Estimated by a model fitted to DFT

P-3m1 SrZn2As2 (10-11)/R-3m Sr2NI (10-11) interface by estimated r2SCAN+rVV10 -> W_sep 0.5 J m-2
I-4 ZnIn2Se4 (001)/Pnma SrHfO3 (010) interface by estimated r2SCAN+rVV10 -> W_sep 1.1 J m-2
I41/amd YSi2 (101)/R-3m B13C2 (01-12) interface by estimated r2SCAN+rVV10 -> W_sep 3.1 J m-2
Pm-3m HfIr3 (100)/R-3 La4Ti3O12 (10-14) interface by estimated r2SCAN+rVV10 (remark: this method failed a lab check: work of separation) -> W_sep 1.8 J m-2
P21/c NdS2 (010)/Fm-3m SrO (100) interface by estimated r2SCAN+rVV10 -> W_sep 0.7 J m-2
Fm-3m HfN (100)/Pnma LaScO3 (001) interface by estimated r2SCAN+rVV10 (remark: this method failed a lab check: work of separation) -> W_sep 2.3 J m-2
Fm-3m NdSb (100)/R-3m Ba2NF (10-14) interface by estimated r2SCAN+rVV10 (remark: this method failed a lab check: work of separation) -> W_sep 0.7 J m-2
P63/mmc Dy(0001) on P42/mnm IrO2(110) by estimated r2SCAN+rVV10 -> W_sep 5.9 J m-2
Fd-3m LaMg2(110) on Fd-3m HfMo2(110) by estimated r2SCAN+rVV10 -> W_sep 2.9 J m-2
Pm-3n Nb3Pt (100)/F-43m SiC (110) interface by estimated r2SCAN+rVV10 (remark: this method failed a lab check: work of separation) -> W_sep 4 J m-2
Pd(111) on MgSiN2(100) (β-NaFeO2 structure) by estimated r2SCAN+rVV10 (remark: this method failed its lab check) -> W_sep 2.3 J m-2
P63/mmc ZrNi3 (0001)/Cmc21 Ge2ON2 (010) interface by estimated r2SCAN+rVV10 (remark: this method failed a lab check: work of separation) -> W_sep 3.3 J m-2
I41/amd Sn (110)/Fm-3m ThGe (100) interface by estimated r2SCAN+rVV10 -> W_sep 1.5 J m-2
Pm-3m LaSn3 (100)/Fm-3m TiN (100) interface by estimated r2SCAN+rVV10 -> W_sep 1.1 J m-2
Cmcm HfSi2(010) on Fm-3m Pd(100) by estimated r2SCAN+rVV10 -> W_sep 4.7 J m-2
P63/mmc NiSb(10-11) on P63/mmc Ti2GaN(0001) by estimated r2SCAN+rVV10 -> W_sep 3.8 J m-2
Pnnm NiSb2 (101)/P63mc BeO (11-20) interface by estimated r2SCAN+rVV10 (remark: this method failed a lab check: work of separation) -> W_sep 0.4 J m-2
P63/mmc Ti2AlN (0001)/Im-3m Fe (110) interface by estimated r2SCAN+rVV10 -> W_sep 5.3 J m-2
C2/c SrAl4O7 (100)/P-3m1 SrZn2P2 (0001) interface by estimated r2SCAN+rVV10 -> W_sep 0.6 J m-2
Bi (0001) deposited on TiO2 (001) (anatase structure) by estimated r2SCAN+rVV10 (remark: this method failed a lab check: a work of adhesion's change between two substrates) -> W_sep 0.3 J m-2
Fm-3m Pt (111)/Fm-3m Ir2P (110) interface by estimated r2SCAN+rVV10 -> W_sep 3.8 J m-2
P63/mmc TaS2 (0001)/P-43m Cu3TaTe4 (110) interface by estimated r2SCAN+rVV10 (remark: this method failed a lab check: work of separation) -> W_sep 0.5 J m-2
Fm-3m Co2FeAl (111)/P63/mmc InGaO3 (10-12) interface by estimated r2SCAN+rVV10 (remark: this method failed a lab check: work of separation) -> W_sep 2.1 J m-2
Pm-3m LaZn (110)/Pnma GeS (100) interface by estimated r2SCAN+rVV10 (remark: this method failed a lab check: work of separation) -> W_sep 1.2 J m-2